{"compound": "Cu2ZnGeTe2S2", "space_group": "Pmn21, orthorhombic", "system": "antimony replacing germanium, defect formation energy minimized over growth conditions", "method": "ML-r2SCAN with HSE06 band edges", "remark": "further charges may be stable", "ΔEf(q = 0) with the Fermi energy at the VBM [eV]": 1.2}
{"compound": "ordered In0.75Al0.25As", "space_group": "P-43m, cubic", "system": "holmium replacing indium, defect formation energy minimized over growth conditions", "method": "ML-r2SCAN+rVV10 with HSE06 band edges", "remark": "further charges may be stable", "ΔEf(q = 0) with the Fermi energy at the VBM [eV]": 1.8}
{"compound": "Ba2GaNbO6", "space_group": "Fm-3m", "system": "interstitial H, in the growth that favours it most", "method": "ML-r2SCAN with HSE06 band edges", "remark": "further charges may be stable", "ΔEf(q = 0) with the Fermi energy at the VBM [eV]": 2.7}
{"compound": "RbHfF5", "space_group": "Cmce", "system": "W on Hf's site, in the growth that favours it most", "method": "ML-r2SCAN with HSE06 band edges", "remark": "further charges may be stable", "ΔEf(q = 0) with the Fermi energy at the VBM [eV]": 1.3}
{"compound": "Ba(OH)I", "space_group": "Pnma, orthorhombic", "system": "nitrogen replacing oxygen, defect formation energy minimized over growth conditions", "method": "ML-r2SCAN+rVV10 with HSE06 band edges", "remark": "further charges may be stable", "ΔEf(q = 0) with the Fermi energy at the VBM [eV]": 3.3}
{"compound": "Y3Al5O12", "space_group": "Ia-3d, cubic", "system": "magnesium replacing yttrium, defect formation energy minimized over growth conditions", "method": "ML-r2SCAN with HSE06 band edges", "remark": "further charges may be stable", "ΔEf(q = 0) with the Fermi energy at the VBM [eV]": 2.5}
{"compound": "BaAu2SnS4", "space_group": "C2221", "system": "La on Ba's site, in the growth that favours it most", "method": "ML-r2SCAN+rVV10 with HSE06 band edges", "remark": "further charges may be stable", "ΔEf(q = 0) with the Fermi energy at the VBM [eV]": 1.6}
{"compound": "Co4ZnO5", "space_group": "C2/m, monoclinic", "system": "chlorine replacing oxygen, defect formation energy minimized over growth conditions", "method": "ML-r2SCAN with HSE06 band edges", "remark": "further charges may be stable", "ΔEf(q = 0) with the Fermi energy at the VBM [eV]": 3.6}